Surrogate-model predictions

bixbyite indium sesquioxide, pair made of a P dopant on an In site and a Sb dopant on an In site; surrogate HSE; binding energy Eb (P_In (q = +2) + Sb_In (q = +2) ⇌ (P_In-Sb_In) (q = +4), energy cost of separating the pair) -0.78 eV
α-Al2O3 in R-3c, La on Al's site next to interstitial Cu; ML-estimated HSE; binding energy Eb (La_Al (q = 0) + Cuᵢ (q = +1) ⇌ (La_Al-Cuᵢ) (q = +1), energy cost of separating the pair) 0.31 eV
A-lanthanum(III) oxide, pair made of a Hf dopant on a La site and a Hf dopant on a La site; estimated HSE; binding energy Eb (Hf_La (q = -1) + Hf_La (q = +1) ⇌ (Hf_La-Hf_La) (q = 0), energy cost of separating the pair) 0.5 eV
monoclinic hafnium dioxide, pair made of a N dopant on an O site and the Co interstitial; ML-predicted HSE; binding energy Eb (neutral pair from neutral constituents, energy cost of separating the pair) 3.14 eV
c-boron arsenide, pair made of the F interstitial and the N interstitial; ML-HSE; binding energy Eb (Fᵢ (q = -1) + Nᵢ (q = -1) ⇌ (Fᵢ-Nᵢ) (q = -2), energy cost of separating the pair) 0.13 eV
Ge (germanium), pair made of a substitutional Al atom and a substitutional Se atom; ML-HSE; binding energy Eb (Al_Ge (q = -1) + Se_Ge (q = +2) ⇌ (Al_Ge-Se_Ge) (q = +1), energy cost of separating the pair) 1 eV
Si (silicon), pair made of the Cr interstitial and a native Si interstitial; estimated HSE (remark: shallow levels aren't counted); (1+/0) donor level above the valence band 0.42 eV
AlN (aluminum nitride), pair made of a Mn dopant on an Al site and a Ti dopant on an Al site; estimated HSE (remark: shallow levels aren't counted); (0/1-) acceptor level below the conduction band 1.57 eV
bixbyite yttrium(III) oxide in Ia3̄, interstitial N diffusion, q = +3; ML-predicted HSE; migration barrier 1.17 eV
GaAs (gallium(III) arsenide), pair made of a Re dopant on a Ga site and the Cr interstitial; ML-estimated HSE (remark: shallow levels aren't counted); (0/1-) acceptor level above the valence band 1.32 eV
zircon-type ZrSiO₄ in I4₁/amd, migration of the S_O–V_O pair, q = +2; surrogate r²SCAN; migration barrier 2.34 eV
ZnSe in F-43m, Ti migration by the vacancy mechanism, zinc-blende, on Zn's site, paired with a vacancy of Zn, charge -2; ML-predicted r²SCAN; migration barrier 1.56 eV